Crystal & Space group & Theory & Remark & Result \\
\hline
Ti$_3$Pt$_5$/CdSe(000-1) interface & - & ML-r2SCAN with HSE06 band edges & this method failed a lab check & electron barrier 0.26 eV \\
crystalline Be/amorphous HfSiO$_4$ interface, with 7 interfacial O atoms per nm² & - & ML-r2SCAN meta-GGA & a learned potential made the glass & unrelaxed work of separation 2.06 J/m² \\
ScPt$_3$/α-Ga$_2$O$_3$(0001) interface & - & ML-r2SCAN meta-GGA & - & interface energy 0.21 J/m² \\
hexagonal Ba$_2$ThGeO$_6$ & #194 & ML-PBE0 & without LO-TO splitting & highest zone-center phonon frequency 780 cm-1 \\
Ir3Ga on amorphous Al2O3 & - & ML-r2SCAN meta-GGA & a learned potential made the glass & unrelaxed work of separation 1.30 J/m² \\
triclinic Cs$_6$Sr$_2$Ga$_7$Sn$_6$Pb$_3$ & #2 & ML-r2SCAN meta-GGA & - & formation energy -0.35 eV/atom \\
Ta/GaN(10-10) interface & - & ML-r2SCAN meta-GGA & - & interface energy 0.45 J/m² \\
AuSn(10-11) (P6$_3$/mmc) on top of MgIn$_2$S$_4$(100) (Fd-3m) & - & ML-r2SCAN+rVV10 with HSE06 band edges & this method failed a lab check & electron barrier 0.42 eV \\
HfI$_3$ homobilayer & - & ML-r2SCAN+rVV10 & this method failed a lab check & work of separation 0.223 J/m² \\
orthorhombic Ga$_2$NpN$_4$ & #55 & ML-HSE06 hybrid DFT & - & estimated band gap 2.32 eV \\
monolayer WS2 on In(101) & - & ML-r2SCAN+rVV10 with HSE06 band edges & this method failed a lab check & electron barrier 0.35 eV \\
R-3m NaInSe2(01-12) on P63/mmc WSe2(0001) & - & ML-r2SCAN+rVV10 & this method failed a lab check & work of separation 0.21 J/m² \\